ML-r²SCAN+rVV10 gives the (321) surface plane of V3Au in Pm-3n a surface energy of 2.7 J/m2.